amorphous 29.1Bi$_2$O$_3$–29.1Al$_2$O$_3$–29.1SiO$_2$–12.8Y$_2$O$_3$ (mol%) / ML-DFT (r2SCAN) (remark: a learned potential made the glass) / zero-frequency dielectric constant 14.4
amorphous B55Ba45 oxynitride with 12% N / ML-DFT (r2SCAN) (remark: a learned potential made the glass) / zero-frequency dielectric constant 10.6
amorphous Ge$_{42}$As$_{30}$Se$_{28}$ / ML-DFT (r2SCAN) (remark: a learned potential made the glass) / zero-frequency dielectric constant 19.6
amorphous 62Nb$_2$O$_5$-38Ta$_2$O$_5$ (mol%) / ML-DFT (r2SCAN) (remark: a learned potential made the glass) / zero-frequency dielectric constant 22.1
amorphous 35.7Al$_2$O$_3$–42.9SiO$_2$–14.3TiO$_2$–7.1La$_2$O$_3$ (mol%) / ML-DFT (r2SCAN) (remark: a learned potential made the glass) / zero-frequency dielectric constant 9.2
amorphous Si64P18B13Ti5 oxide / ML-DFT (r2SCAN) (remark: a learned potential made the glass) / zero-frequency dielectric constant 4.21
amorphous Co55Ti45 oxide / ML-DFT (r2SCAN) (remark: a learned potential made the glass) / zero-frequency dielectric constant 21.3
amorphous Zr$_{0.91}$La$_{0.09}$O$_{1.374}$N$_{0.387}$ / ML-DFT (r2SCAN) (remark: a learned potential made the glass) / zero-frequency dielectric constant 26.9
amorphous Zr49Bi21Si17P13 oxide / ML-DFT (r2SCAN) (remark: a learned potential made the glass) / zero-frequency dielectric constant 16.1
amorphous 65.1SiO$_2$–10.1Ga$_2$O$_3$–8.3P$_2$O$_5$–16.6ZnO (mol%) / ML-DFT (r2SCAN) (remark: a learned potential made the glass) / zero-frequency dielectric constant 5.33
amorphous 67MgO–23.1ZnO–7.7Al$_2$O$_3$–2.2Ga$_2$O$_3$ (mol%) / ML-DFT (r2SCAN) (remark: a learned potential made the glass) / zero-frequency dielectric constant 10.2
amorphous 44HfO$_2$-36TiO$_2$-20SiO$_2$ (mol%) / ML-DFT (r2SCAN) (remark: a learned potential made the glass) / zero-frequency dielectric constant 16.7
amorphous Zn38Se41Te21 / ML-DFT (r2SCAN) (remark: a learned potential made the glass) / zero-frequency dielectric constant 15.0
amorphous Hf39Zr37Al24 oxide / ML-DFT (r2SCAN) (remark: a learned potential made the glass) / zero-frequency dielectric constant 18.6
amorphous 61SiO$_2$–29GeO$_2$–10BaO (mol%) / ML-DFT (r2SCAN) (remark: a learned potential made the glass) / zero-frequency dielectric constant 5.68
amorphous B$_{20}$N$_{69}$H$_{11}$ (ρ = 2.411 g/cm³) / ML-DFT (r2SCAN) (remark: a learned potential made the glass) / zero-frequency dielectric constant 6.85